Predictions of a model fitted to DFT for known or invented materials.

BaAgAs (P6_3/mmc, no. 194), Mg_Ba defect, defect formation energy minimized over growth conditions; ML-r2SCAN+rVV10 with HSE06 band edges (remark: further charges may be stable); formation energy in the -1 charge state with the Fermi level at the valence band maximum: 1.93 eV
Zr4PtZn3 (P4/mmm, no. 123); ML-DFT-r2SCAN; CIELAB lightness: 79.6
amorphous In54Sn26N20 oxide; ML-r2SCAN with HSE06's shift (remark: a learned potential made the glass; this method failed a lab check); refractive index n at λ = 633 nm: 2.062
Ba14Sr7Ca2InGa8 (Cm, no. 8); ML-DFT-r2SCAN; imaginary dielectric function ε_2 (interband only) at 0.5 eV: 39.5